Approximate values: calculated results with some random noise added.

Approximate r2SCAN meta-GGA puts the E(solute at interface) − E(solute in bulk In0.25Ga0.75As) for Sb_As at the In0.25Ga0.75As/GaAs(001) interface (1.56×10¹⁴ per cm²) at about -0.12 eV.
When the LaOBr/BiTeI vdW heterojunction is treated with approximate r2SCAN+rVV10 with HSE06 band edges, the conduction-band offset (top layer minus the bottom layer) is about 2.58 eV.
For a system consisting of a film of Ru4Si3(001) (Pnma) on Ca(100) (Fm-3m), the approximate r2SCAN+rVV10 ideal work of separation (W_sep) is about 2.5 J/m^2.
With the approximate r2SCAN (VASP, relaxed) functional, the segregation energy E_seg from the bulk for P_i in the a-Ti0.50(Si,Ge)0.50 layer of a contact to Si0.5Ge0.5 (site 2, coordination 2 Ti + 3 Ge + 1 Si, sample 17) works out to -1.20 eV.
In the case of Ge migration by the vacancy mechanism in Ti (P63/mmc, hcp, on Ti's site, paired with a vacancy of Ti), the diffusion activation energy Q from approximate r2SCAN meta-GGA is 3.59 eV.
We consider Tl in place of Ge or Si at the interface of Ge on Si(110) (0.8×10¹⁴ per cm²), for which the approximate r2SCAN meta-GGA E_seg (from bulk Ge) is 0.07 eV.
Q: What is the approximate r2SCAN meta-GGA minimum segregation energy for Cr in Mo at 550 K? A: -0.7 eV.
Density functional theory with approximate r2SCAN meta-GGA puts the E(solute at interface) − E(solute in bulk Al0.25Ga0.75N) for As_N at the Al0.25Ga0.75N/GaN(0001) interface (0.71×10¹⁴ per cm²) at -0.32 eV.
The entry for Cr hopping between interstitial positions in magnesium monoxide (MgO) (Fm-3m, no. 225, rock-salt, 3+ charge state, unpaired electrons: 3) (remark: 1 of the search's elastic bands or relaxations gave no result, which could hide a lower path; In r2SCAN a form with the displaced host atom further from the guest, or the host further rearranged, lies up to 0.8 eV below the lowest compact form) records the approximate HSE06 hybrid DFT energy barrier for three-dimensional migration as 1.6 eV.
In this work, the valence-band offset (film minus the substrate) for Ba2HfS4(001) (I4/mmm) on top of CaMoO4(101) (I4_1/a) at the approximate r2SCAN+rVV10 with HSE06 band edges level is about 3.1 eV.
System: a substitutional Sb atom adjacent to Cl in an interstitial position (Sb(Si)–Cl(i)) in c-elemental silicon; functional: approximate r2SCAN meta-GGA; metastable (0/+) level relative to the valence band maximum: 0.56 eV.
Going by approximate r2SCAN meta-GGA, the E_seg (from bulk Si) for substitutional P on Ge or Si sites at the Ge/Si(110) interface (1.59×10¹⁴ per cm²) should be about 0.06 eV.
Turning to Au hopping between interstitial positions in yttrium aluminium garnet (Y3Al5O12) (Ia-3d, no. 230, garnet, 1+ charge state), the approximate r2SCAN meta-GGA energy barrier for three-dimensional migration amounts to 0.78 eV.
Applied to Ga for Ge in plane 4 (site 4, with 2 Ge and 2 Si as neighbours) at a contact of amorphous Ti0.50(Si,Ge)0.50 on Si0.5Ge0.5, sample 1, approximate r2SCAN (VASP, unrelaxed, k points: 2) gives the electron barrier height shift as about 0.9 eV.
The approximate r2SCAN meta-GGA (2−/0) level relative to the valence band maximum for Si-site Al adjacent to H in an interstitial position (Al(Si)–H(i)) in zirconium(IV) silicate (ZrSiO4) (I4_1/amd, no. 141) is about 3.93 eV.
Density functional theory with approximate r2SCAN meta-GGA puts the binding energy Eb (positive = bound) for C(O)[3+] + Sc(Hf)[−] ⇌ (C(O)–Sc(Hf))[2+] for O-site C adjacent to Hf-site Sc (CO–ScHf) in ordered Hf0.5Zr0.5O2 (Pc, no. 7, an ordered alloy) at about 1.21 eV.
